Estimates, from a fitted model

For each compound: ML-estimated elastic constant c11 [GPa]; ML-estimated bulk modulus [GPa]; ML-estimated Debye characteristic temperature [kelvin]; ML-estimated thermal conductivity k [W/(m K)]
Nb₂.₉₃Fe₁.₀₇ is 319 200 390 18.2
ZnSe₀.₂₅S₀.₇₅ is 111 74 320 8.0
LuAlCo4 is 200 140 350 18.7
Sr₂GeO₄ is 136 90 400 2.61
rhombohedral Cu₃Fe (R3̄c, no. 167) is 166 140 350 71
Nb₂VBa₃O₉ is 279 150 470 2.73
Mn₂.₈Ga₀.₂Al₀.₈ is 165 100 430 8.5
In₀.₈Al₀.₂PF₆ is 22.9 12 190 1.71